Estimates, from a fitted model

For each compound: ML-estimated Debye temperature θ_D [K]; ML-estimated room-temperature thermal conductivity [W/mK]; ML-estimated Young modulus [GPa]; ML-estimated atomic volume [Å³]; ML-estimated bulk modulus [GPa]
Co8Eu3Ge6Si2Zr = 326 15 170 15.9 110
ScBr3 = 165 1.7 26 30 15
tellurium hexafluoride = 179 1.9 18 15.2 9
B2O3Sc = 684 11 180 10.9 130
cubic LiNi4.62Ag0.38 (F-43m) = 414 52 170 11.7 150
Fe2SnTa = 346 13 220 14.3 180
cubic LiRhSe2 (Fm-3m) = 273 2.7 80 17.8 62
Cu2Ti3 = 395 21 140 15.1 120
V0.88Ru1.12 = 407 12 250 13.6 250
NaO2Sm = 408 4.1 130 14.7 90
LaNi2P1.3Ge0.7 = 382 14 160 16.2 120
Cr1.37Fe0.63GeC = 503 10 230 11.1 190
SmOs3.76Ru0.24As12 = 347 3.0 200 18.1 150
MgPt6Re7 = 359 31 380 14.9 300
trigonal La1.99Hg3Te0.01 (P-3m1) = 147 9 54 27 55
FeO4TbZn = 475 4.8 170 12.1 160
Ce6Cu6HgNb3 = 184 6.9 65 22 70
PtSb1.8Sn0.2 = 261 3.1 140 23 130
Al8Cr4Eu = 467 7.6 160 16.2 90
rhombohedral Mn0.95Fe0.05TiO3 (R-3) = 553 3.8 180 10.9 170
AuSnTi = 259 2.7 120 19.2 110
BiMo2O9Sm = 306 1.4 90 14.7 75
O4RbSiSm = 393 1.6 110 15.0 80
GeLaNi2Sb = 297 17 120 18.5 100